Estimates for ideal, clean interfaces

P6/mmm MgB2(10-10) on I41md NbP(103); surrogate r2SCAN+rVV10; work of interfacial separation 3.2 J/m²
DyCl$_{3}$(010) (Cmcm) covered by Hf$_{5}$Ge$_{3}$(10$\bar{1}$1) (P6$_{3}$/mcm); surrogate r2SCAN+rVV10 (remark: this method failed a lab check: work of separation); work of interfacial separation 1.2 J/m²
V-ended A15-type V$_{3}$Si(001)/Ta(110) interface; surrogate r2SCAN+rVV10 (remark: this method has passed no lab check, and failed one on pairs that react); work of separation (WoS) 4.5 J/m²
MoS$_{2}$(0001) (R3m) covered by ZrS$_{2}$(0001) (P$\bar{3}$m1); surrogate r2SCAN+rVV10; work of interfacial separation 0.3 J/m²
YNi$_{2}$(100) (Fd$\bar{3}$m) covered by YCu$_{5}$(10$\bar{1}$0) (P6/mmm); surrogate r2SCAN+rVV10; work of interfacial separation 3 J/m²
C(0001) (P6$_{3}$/mmc) covered by TiGe$_{2}$(010) (Fddd); surrogate r2SCAN+rVV10; work of interfacial separation 0.4 J/m²
R-3 In6WO12(0001) on R-3m TlBiTe2(01-12); surrogate r2SCAN+rVV10; work of interfacial separation 0.6 J/m²
Y(0001) on HfSiO4(101) (zircon structure); surrogate r2SCAN+rVV10 (remark: this method failed a lab check: a work of adhesion's change between two substrates); work of separation (WoS) 2 J/m²
Pm-3m TiRu(100) on Pm-3m ScAl3(111); surrogate r2SCAN+rVV10; work of interfacial separation 4.3 J/m²
AuI(001) (P4$_{2}$/ncm) covered by ScPtSb(110) (F$\bar{4}$3m); surrogate r2SCAN+rVV10; work of interfacial separation 0.6 J/m²
ScPd$_{3}$(111) (Pm$\bar{3}$m) covered by SrPd$_{2}$(111) (Fd$\bar{3}$m); surrogate r2SCAN+rVV10; work of interfacial separation 2.5 J/m²
SmRh(100) (Pm$\bar{3}$m) covered by Nb$_{3}$Ge(100) (Pm$\bar{3}$n); surrogate r2SCAN+rVV10; work of interfacial separation 4.8 J/m²
P4/mbm RbAlF4(001) on P41212 SiO2(100); surrogate r2SCAN+rVV10; work of interfacial separation 0.4 J/m²
ThSiO$_{4}$(100) (I4$_{1}$/amd) covered by Mo$_{3}$Ga(111) (Pm$\bar{3}$n); surrogate r2SCAN+rVV10 (remark: this method failed a lab check: work of separation); work of interfacial separation 1.6 J/m²
BaPbO$_{3}$(001) (Imma) covered by Cu$_{2}$ZnSiTe$_{4}$(110) (I$\bar{4}$2m); surrogate r2SCAN+rVV10; work of interfacial separation 1.2 J/m²
Zr$_{2}$Se(100) (Pnnm) covered by Na(110) (Im$\bar{3}$m); surrogate r2SCAN+rVV10; work of interfacial separation 0.9 J/m²